# Surrogate-model predictions for known or invented materials (not simulated directly)

Task: estimate the ML-r²SCAN result for Ho8Zn8Cu7Rh (space group P3m1).
Answer: intrinsic resistivity at 300 K 67 μΩ-cm

Task: estimate the ML-r²SCAN result for MnZr2N (space group P4/nmm, No. 129).
Answer: intrinsic resistivity at 300 K 58 μΩ-cm

Task: estimate the ML-PBEsol+SOC result for Ag2Te (space group P2_1/c, No. 14).
Answer: intrinsic resistivity at 300 K 53 μΩ-cm

Q: What does ML-r²SCAN give for InZnPtPd (space group F-43m, No. 216)?
A: The intrinsic resistivity at 300 K is 11 μΩ-cm.

Task: estimate the ML-r²SCAN result for Ba3N (space group P-3m1, No. 164).
Answer: intrinsic resistivity at 300 K 67 μΩ-cm

Q: What does ML-r²SCAN give for IrNi2Ge (space group P4/mmm, No. 123)?
A: The intrinsic resistivity at 300 K is 25 μΩ-cm.

Q: What does ML-GGA-PBEsol give for SrMoZr2 (space group P4/mmm, No. 123)?
A: The intrinsic resistivity at 300 K is 37 μΩ-cm.

Task: estimate the ML-r²SCAN result for Ru2TbSi2 (space group I4/mmm, No. 139).
Answer: intrinsic resistivity at 300 K 14 μΩ-cm

Task: estimate the ML-r²SCAN result for Ni4TaB2 (space group Cmmm, No. 65).
Answer: intrinsic resistivity at 300 K 17 μΩ-cm

Q: What does ML-r²SCAN give for La3BiSb3Pd2Rh5 (space group P4/mmm)?
A: The intrinsic resistivity at 300 K is 69 μΩ-cm.

Task: estimate the ML-r²SCAN result for Cu9Mg2La (space group P6_3/mmc, No. 194).
Answer: intrinsic resistivity at 300 K 24 μΩ-cm

Q: What does ML-GGA-PBEsol give for Ti3Ta9Sr4N8 (space group Imm2, No. 44)?
A: The intrinsic resistivity at 300 K is 45 μΩ-cm.